Machine-learning estimates, not calculations

Crystal; Space group; System; Method; Remark; Result
monoclinic HfO2; -; As on the Hf site paired with substitutional Sn on the Hf sublattice; ML-estimated HSE06; shallow levels aren't counted; energy of the -3/-5 transition above the valence band top 5.19 eV
θ-Al2O3; C2/m; first-neighbour pair formed by Ga substituting for Al and a single S atom replacing O; ML-predicted HSE06; shallow levels aren't counted; (+2/0) level measured from the valence band maximum 1.18 eV